Predictions of a model fitted to DFT for known or invented materials (not simulated directly)

When Mg3Zn3Te4Se2 (C2/c) is calculated with ML-DD-r2SCANH with spin-orbit coupling, the lowest direct band-to-band transition energy minus band gap in DD-r2SCANH is 0.001 eV.
We ran ML-r2SCAN on orthorhombic In3Al3SiS8 (P222) and found that its longitudinal sound velocity v_L is 4.18 km/s.
When monoclinic Ba3SrP2F2 (Cm) is calculated with ML-r2SCAN, the Pugh's ratio B/G is 2.07.
We ran ML-r2SCAN on orthorhombic CdGaON (Pca21) and found that its vibrational Helmholtz energy A_vib at 100 K is 59.8 meV atom⁻¹.